the In₀.₂₅Al₀.₁₈₇₅Ga₀.₅₆₂₅As₀.₁₈₇₅P₀.₈₁₂₅/Hg₀.₁₈₇₅Zn₀.₃₇₅Mg₀.₄₃₇₅S heterojunction, coherently strained to (001)-oriented In₀.₁₈₇₅Ga₀.₈₁₂₅P was studied in ML-HSE06 with spin–orbit coupling (remark: this method failed a lab check), where its hole barrier from In₀.₂₅Al₀.₁₈₇₅Ga₀.₅₆₂₅As₀.₁₈₇₅P₀.₈₁₂₅ into Hg₀.₁₈₇₅Zn₀.₃₇₅Mg₀.₄₃₇₅S equals 1.24 eV.
Within ML-HSE06 with spin–orbit coupling, the In₀.₈₁₂₅Ga₀.₁₈₇₅As₀.₈₇₅Sb₀.₁₂₅/InP₀.₁₈₇₅As₀.₈₁₂₅ heterojunction, coherently strained to (001)-oriented GaSb (remark: this method failed a lab check) is found to have a hole barrier from In₀.₈₁₂₅Ga₀.₁₈₇₅As₀.₈₇₅Sb₀.₁₂₅ into InAs₀.₈₁₂₅P₀.₁₈₇₅ of 0.19 eV.
the Al₀.₉₃₇₅Ga₀.₀₆₂₅As₀.₁₈₇₅P₀.₈₁₂₅/Ga₀.₃₁₂₅Al₀.₆₈₇₅As heterojunction, coherently strained to (001)-oriented AlAs was studied in ML-HSE06 with spin–orbit coupling (remark: this method failed a lab check), where its hole barrier from Al₀.₉₃₇₅Ga₀.₀₆₂₅As₀.₁₈₇₅P₀.₈₁₂₅ into Al₀.₆₈₇₅Ga₀.₃₁₂₅As equals -0.39 eV.
the Ga₀.₉₃₇₅Al₀.₀₆₂₅Sb/In₀.₆₂₅Ga₀.₃₇₅As₀.₈₁₂₅Sb₀.₁₈₇₅ heterojunction, coherently strained to (001)-oriented In₀.₂₅Al₀.₇₅Sb was studied in ML-HSE06 with spin–orbit coupling (remark: this method failed a lab check), where its hole barrier from Al₀.₀₆₂₅Ga₀.₉₃₇₅Sb into In₀.₆₂₅Ga₀.₃₇₅As₀.₈₁₂₅Sb₀.₁₈₇₅ equals 0.24 eV.
In0.1875Ga0.8125N/Al0.5625Ga0.4375N on Al0.125Ga0.875N(0001) was studied in ML-HSE06 with spin–orbit coupling (remark: this method failed a lab check), where its hole barrier from In₀.₁₈₇₅Ga₀.₈₁₂₅N into Al₀.₅₆₂₅Ga₀.₄₃₇₅N equals 0.62 eV.
Within ML-HSE06 with spin–orbit coupling, the In₀.₂₅Al₀.₇₅As₀.₇₅Sb₀.₂₅/Hg₀.₁₈₇₅Mg₀.₈₁₂₅Se₀.₈₇₅Te₀.₁₂₅ heterojunction, coherently strained to (110)-oriented GaSb (remark: this method failed a lab check) is found to have a hole barrier from In₀.₂₅Al₀.₇₅As₀.₇₅Sb₀.₂₅ into Hg₀.₁₈₇₅Mg₀.₈₁₂₅Se₀.₈₇₅Te₀.₁₂₅ of 1.19 eV.
the Ga₀.₈₇₅In₀.₁₂₅Sb/Al₀.₀₆₂₅Ga₀.₉₃₇₅As₀.₃₁₂₅Sb₀.₆₈₇₅ heterojunction, coherently strained to (001)-oriented In₀.₆₈₇₅Ga₀.₃₁₂₅As was studied in ML-HSE06 with spin–orbit coupling (remark: this method failed a lab check), where its hole barrier from In₀.₁₂₅Ga₀.₈₇₅Sb into Al₀.₀₆₂₅Ga₀.₉₃₇₅As₀.₃₁₂₅Sb₀.₆₈₇₅ equals 0.34 eV.
Within ML-HSE06 with spin–orbit coupling, In0.375Ga0.625As0.5Sb0.5/In0.5625Al0.4375As on AlSb(001) (remark: this method failed a lab check) is found to have a hole barrier from In₀.₃₇₅Ga₀.₆₂₅As₀.₅Sb₀.₅ into In₀.₅₆₂₅Al₀.₄₃₇₅As of 0.45 eV.
the GaSb₀.₃₁₂₅P₀.₆₈₇₅/Al₀.₁₈₇₅Ga₀.₈₁₂₅As₀.₇₅P₀.₂₅ heterojunction, coherently strained to (001)-oriented GaP was studied in ML-HSE06 with spin–orbit coupling (remark: this method failed a lab check), where its hole barrier from GaP₀.₆₈₇₅Sb₀.₃₁₂₅ into Al₀.₁₈₇₅Ga₀.₈₁₂₅As₀.₇₅P₀.₂₅ equals 0.51 eV.
the Zn₀.₁₂₅Mg₀.₈₇₅S₀.₃₁₂₅Se₀.₆₈₇₅/Hg₀.₅Zn₀.₅S₀.₆₈₇₅Se₀.₃₁₂₅ heterojunction, coherently strained to (001)-oriented GaAs was studied in ML-HSE06 with spin–orbit coupling (remark: this method failed a lab check), where its hole barrier from Zn₀.₁₂₅Mg₀.₈₇₅S₀.₃₁₂₅Se₀.₆₈₇₅ into Hg₀.₅Zn₀.₅S₀.₆₈₇₅Se₀.₃₁₂₅ equals -0.74 eV.
Within ML-HSE06 with spin–orbit coupling, the InSb₀.₀₆₂₅P₀.₉₃₇₅/MgTe₀.₀₆₂₅Se₀.₉₃₇₅ heterojunction, coherently strained to (110)-oriented GaAs (remark: this method failed a lab check) is found to have a hole barrier from InP₀.₉₃₇₅Sb₀.₀₆₂₅ into MgSe₀.₉₃₇₅Te₀.₀₆₂₅ of 1.33 eV.
Within ML-HSE06 with spin–orbit coupling, the Ge₀.₁₈₇₅Si₀.₈₁₂₅/Ge₀.₈₇₅Si₀.₁₂₅ heterojunction, coherently strained to (001)-oriented Si₀.₂₅Ge₀.₇₅ (remark: this method failed a lab check) is found to have a hole barrier from Si₀.₈₁₂₅Ge₀.₁₈₇₅ into Si₀.₁₂₅Ge₀.₈₇₅ of -0.43 eV.
Within ML-HSE06 with spin–orbit coupling, Al0.6875Ga0.3125As/In0.125Al0.875As0.125Sb0.875 on CdSe(110) (remark: this method failed a lab check) is found to have a hole barrier from Al₀.₆₈₇₅Ga₀.₃₁₂₅As into In₀.₁₂₅Al₀.₈₇₅As₀.₁₂₅Sb₀.₈₇₅ of -0.35 eV.
Within ML-HSE06 with spin–orbit coupling, In0.125Ga0.875As0.4375Sb0.5625/Hg0.125Mg0.875S on InP(001) (remark: this method failed a lab check) is found to have a hole barrier from In₀.₁₂₅Ga₀.₈₇₅As₀.₄₃₇₅Sb₀.₅₆₂₅ into Hg₀.₁₂₅Mg₀.₈₇₅S of 2.29 eV.
Within ML-HSE06 with spin–orbit coupling, the In₀.₃₁₂₅Al₀.₃₁₂₅Ga₀.₃₇₅As/AlSb₀.₇₅P₀.₂₅ heterojunction, coherently strained to (001)-oriented InP (remark: this method failed a lab check) is found to have a hole barrier from In₀.₃₁₂₅Al₀.₃₁₂₅Ga₀.₃₇₅As into AlP₀.₂₅Sb₀.₇₅ of -0.29 eV.
GaP/GaAs0.3125P0.6875 on AlAs(001) was studied in ML-HSE06 with spin–orbit coupling (remark: this method failed a lab check), where its hole barrier from GaP into GaAs₀.₃₁₂₅P₀.₆₈₇₅ equals -0.10 eV.